Estimates for ideal, clean interfaces

crystal, theory, remark, ideal work of separation [J m⁻²]
Fm-3m HoS(100) on Pbcn Mo2C(111), estimated r2SCAN+rVV10, -, 2.22
Fm3̄m lithium chloride (100) covered by Pm3̄m strontium zirconate (100), estimated r2SCAN+rVV10, -, 0.69
Fm3̄m sodium chloride (100) covered by Fm3̄m hafnium nitride (100), estimated r2SCAN+rVV10, this method failed a lab check: work of separation, 0.43
Fm3̄m vanadium nitride (100) covered by P6₃/mmc ZrNi₃(101̄0), estimated r2SCAN+rVV10, -, 2.82
R3̄m NaRhO₂(101̄4) covered by P3̄m1 platinum disulfide (0001), estimated r2SCAN+rVV10, -, 0.93
I4₁md tantalum arsenide (001) covered by Im3̄m sodium(110), estimated r2SCAN+rVV10, -, 1.16
Pm-3m MgPd(100) on Fm-3m PaN(100), estimated r2SCAN+rVV10, -, 2.89
Fm3̄m potassium sulfide (110) covered by Pm3̄n niobium-tin(110), estimated r2SCAN+rVV10, this method failed a lab check: work of separation, 1.35